Task: estimate the ML-r²SCAN+rVV10 result for a film of PtSe$_{2}$ (0001) on TaC (100) (remark: this method failed a lab check).
Answer: work of separation per unit area 0.87 J m⁻²

Task: estimate the ML-r²SCAN+rVV10 result for Pm-3n V3Ge(100) on R-3m SmSI(0001) (remark: this method failed a lab check).
Answer: work of separation per unit area 0.54 J m⁻²